Learned estimates of DFT results for materials that may not exist

Calculations on Pnma Ca2Ge(001)/I-4 Cu2ZnSnS4(100) with ML-r²SCAN+rVV10 (remark: this method failed a lab check) yield an interface separation energy of 1.93 J/m^2.

Calculations on F-43m CdS(100)/Cmc21 Gd3GaO6(110) with ML-r²SCAN+rVV10 (remark: this method failed a lab check) yield an interface separation energy of 0.94 J/m^2.

With ML-r²SCAN+rVV10, we obtain for Im-3m Li(110) on P-3m1 Ag2BaS2(10-11), fit 2 (remark: this method failed a lab check) an interface separation energy of 1.03 J/m^2.

With ML-r²SCAN+rVV10, we obtain for P6/mmm BaAg5(10-10)/F-43m AlSb(110) (remark: this method failed a lab check) an interface separation energy of 1.14 J/m^2.

Calculations on R-3m B6O(01-12)/I4/mmm Pa(110) with ML-r²SCAN+rVV10 (remark: this method failed a lab check) yield an interface separation energy of 3.99 J/m^2.

Calculations on P63mc CdSe(11-20)/F-43m BN(100) with ML-r²SCAN+rVV10 (remark: this method failed a lab check) yield an interface separation energy of 0.71 J/m^2.

With ML-r²SCAN+rVV10, we obtain for Pm-3m Sr3SnO(110)/Im-3m Mo(110), lattice match 2 (remark: this method failed a lab check) an interface separation energy of 1.27 J/m^2.

Calculations on Pm-3m KTaO3(110)/P-62m CaAgAs(10-10) with ML-r²SCAN+rVV10 (remark: this method failed a lab check) yield an interface separation energy of 1.20 J/m^2.

With ML-r²SCAN+rVV10, we obtain for F-43m GaP(100)/Pnma SnS(100) (remark: this method failed a lab check) an interface separation energy of 0.70 J/m^2.

With ML-r²SCAN+rVV10, we obtain for F-43m ZnSe(110)/Fdd2 Sr3As4(110) (remark: this method failed a lab check) an interface separation energy of 0.65 J/m^2.

Calculations on I41md TaAs(001) on P4/mmm TiAl(110) with ML-r²SCAN+rVV10 (remark: this method failed a lab check) yield an interface separation energy of 4.13 J/m^2.

With ML-r²SCAN+rVV10, we obtain for Im-3m Nb(110)/Fm-3m TiC(100) (remark: this method failed a lab check) an interface separation energy of 3.92 J/m^2.